Surrogate-model predictions for materials that may not exist (not simulated directly):

| compound | method | remark | result |
|---|---|---|---|
| single-layer InSe on a Sc(0001) electrode | ML-r2SCAN+rVV10 with HSE06 band edges | this method failed a lab check | Schottky barrier to the conduction band 0.91 eV |
| a-Ge0.38As0.18Se0.44 | ML-r2SCAN+rVV10 | a learned potential made the glass | formation energy E_f -0.09 eV atom⁻¹ |
| NaTaxNb1−xO3 (x = 0.25)/SrTixGe1−xO3 (x = 0.75) interface (substrate: PrScO3(001)) | an ML model of a dielectric-dependent hybrid + spin-orbit coupling | this method failed a lab check | valence band discontinuity ΔE_v (positive if higher in the first layer) -0.11 eV |
| rutile-type IrO2(110)–Ni(001) interface | ML-r2SCAN+rVV10 | this method failed a lab check | interfacial work of separation 3.12 J/m^2 |